# Machine-learning estimates for known or invented materials (not simulated directly)

Calculations on tantalum-zirconium-phosphorus-tellurium glass (20 at.% Ta, 10 at.% Zr, 25 at.% P and 45 at.% Te) with ML-DFT-r2SCAN (remark: a learned potential made the glass) yield a gravimetric density of 6.73 g/cc.
With ML-r2SCAN+rVV10, we obtain for germanium-tellurium-selenium glass (40 at.% Ge, 51 at.% Te and 9 at.% Se) (remark: a learned potential made the glass) a gravimetric density of 5.32 g/cc.
Calculations on Zr₂₀.₆Sr₁₉O₆₀.₃ glass with ML-r2SCAN+rVV10 (remark: a learned potential made the glass) yield a gravimetric density of 4.85 g/cc.
Calculations on Zn₄₄Mg₆O₅₀ glass with ML-r2SCAN+rVV10 (remark: a learned potential made the glass) yield a gravimetric density of 5.19 g/cc.
Calculations on Zr₂₂Si₁₀.₄Ti₆.₂O₂₉.₄N₃₁.₉ glass with ML-r2SCAN+rVV10 (remark: a learned potential made the glass) yield a gravimetric density of 4.75 g/cc.
With ML-DFT-r2SCAN, we obtain for iron-boron-phosphorus glass (66 at.% Fe, 24 at.% B and 10 at.% P) (remark: a learned potential made the glass) a gravimetric density of 6.93 g/cc.
With ML-r2SCAN+rVV10, we obtain for amorphous Ni51Ca49 oxide (remark: a learned potential made the glass) a gravimetric density of 4.11 g/cc.
Calculations on amorphous Si0.79Ca0.14In0.07Ox with ML-r2SCAN+rVV10 (remark: a learned potential made the glass) yield a gravimetric density of 2.67 g/cc.
Calculations on amorphous Si58Ca27Y15 oxynitride with 29% N with ML-r2SCAN+rVV10 (remark: a learned potential made the glass) yield a gravimetric density of 3.22 g/cc.
With ML-DFT-r2SCAN, we obtain for tantalum-boron-tellurium glass (65 at.% Ta, 28 at.% B and 7 at.% Te) (remark: a learned potential made the glass) a gravimetric density of 14.09 g/cc.
With ML-r2SCAN+rVV10, we obtain for arsenic-antimony-tellurium glass (26 at.% As, 45 at.% Sb and 29 at.% Te) (remark: a learned potential made the glass) a gravimetric density of 5.85 g/cc.
Calculations on Hf₃₄.₁Al₅.₁O₃₀.₄N₃₀.₄ glass with ML-r2SCAN+rVV10 (remark: a learned potential made the glass) yield a gravimetric density of 9.46 g/cc.
With ML-r2SCAN+rVV10, we obtain for Ta₁₃Ti₉.₉Al₆.₄Nb₂.₅O₆₈.₂ glass (remark: a learned potential made the glass) a gravimetric density of 5.67 g/cc.
Calculations on cobalt-zirconium-silicon-boron glass (65 at.% Co, 5 at.% Zr, 13 at.% Si and 17 at.% B) with ML-DFT-r2SCAN (remark: a learned potential made the glass) yield a gravimetric density of 7.67 g/cc.
With ML-r2SCAN+rVV10, we obtain for amorphous Si59B41 oxynitride with 24% N (remark: a learned potential made the glass) a gravimetric density of 2.19 g/cc.
Calculations on nickel-titanium-tantalum glass (70 at.% Ni, 16 at.% Ti and 14 at.% Ta) with ML-DFT-r2SCAN (remark: a learned potential made the glass) yield a gravimetric density of 9.91 g/cc.
Calculations on iron-palladium-tungsten glass (62 at.% Fe, 24 at.% Pd and 14 at.% W) with ML-DFT-r2SCAN (remark: a learned potential made the glass) yield a gravimetric density of 10.65 g/cc.
Calculations on indium-sulfur glass (52 at.% In and 48 at.% S) with ML-r2SCAN+rVV10 (remark: a learned potential made the glass) yield a gravimetric density of 5.23 g/cc.
Calculations on Si₃₁Al₇.₄Y₂.₉O₂₁.₁N₃₇.₆ glass with ML-r2SCAN+rVV10 (remark: a learned potential made the glass) yield a gravimetric density of 3.13 g/cc.
With ML-r2SCAN+rVV10, we obtain for gallium-germanium-tellurium-selenium glass (12 at.% Ga, 17 at.% Ge, 58 at.% Te and 13 at.% Se) (remark: a learned potential made the glass) a gravimetric density of 5.26 g/cc.
Calculations on tin-tellurium-selenium glass (29 at.% Sn, 22 at.% Te and 49 at.% Se) with ML-r2SCAN+rVV10 (remark: a learned potential made the glass) yield a gravimetric density of 5.29 g/cc.
With ML-DFT-r2SCAN, we obtain for iron-nickel-lanthanum-boron glass (35 at.% Fe, 23 at.% Ni, 9 at.% La and 33 at.% B) (remark: a learned potential made the glass) a gravimetric density of 7.05 g/cc.
Calculations on Mg₂₂.₈Y₁₂.₅Hf₇.₇O₅₇ glass with ML-r2SCAN+rVV10 (remark: a learned potential made the glass) yield a gravimetric density of 5.22 g/cc.
With ML-r2SCAN+rVV10, we obtain for Sn₁₃.₃Zn₉.₅Ga₈.₃Zr₆.₈O₆₂.₁ glass (remark: a learned potential made the glass) a gravimetric density of 5.92 g/cc.